Estimates, from a fitted model

Columns: ML-estimated forbidden gap [eV]; ML-estimated formation enthalpy [eV atom⁻¹]
Li2.8Fe0.2N, 1.72 -0.46
Ba2HoNbO6, 3.80 -3.43
BaMn1.6Ni0.4P2, 0.52 -0.90
Sr0.1Cd0.9AgPO4, 3.60 -1.87
tetragonal Ti0.9Ru0.1O2 (P42/mnm), 2.33 -3.06
YTa2BiO8, 3.50 -2.90
NaInS0.9Se1.1, 2.57 -1.02
Zn2MoO5, 3.34 -1.88
RbZnP2S6, 3.23 -0.74
ErBr2.91I0.09, 4.69 -2.12
CuSnIrS4 (Imma), 0.98 -0.54
Ba0.9Sr0.1F2, 10.28 -4.18
In1.5Cu0.07Se2.93, 1.45 -0.52
Ag10Ge4O13, 1.75 -0.94
CsPbI2.53Br0.47, 1.92 -1.13
KHoSiSe4, 2.64 -1.42